* Li2CO3 [C2/m]: ML-DFT (r2SCAN) predicted V(∂Eg^dir/∂V) 0.21 eV
* Li10Mg3Zn7N10 [Pmn21]: ML-DFT (r2SCAN) lattice vibrational free energy at 600 K -31 meV/atom